A fitted model's guesses for known or invented materials

ML-r2SCAN+rVV10 run on double-layer TaO2I (remark: this method failed a lab check) finished: work of separation = 0.275 J/m²
ML-r2SCAN+rVV10 with HSE06 band edges run on orthorhombic Ca3AsN(100) on a tetragonal tin dioxide (101) substrate finished: valence offset (film less substrate) = 3.12 eV
ML-r2SCAN with HSE06's shift run on glassy Al0.6Hf0.4O1.322N0.252 (remark: a learned potential made the glass; this method failed a lab check) finished: predicted Tauc gap = 4.57 eV
ML-r2SCAN+rVV10 run on rhombohedral Tl3Po2Bi3Se4 in R3, no. 146 finished: formation energy = -0.35 eV per atom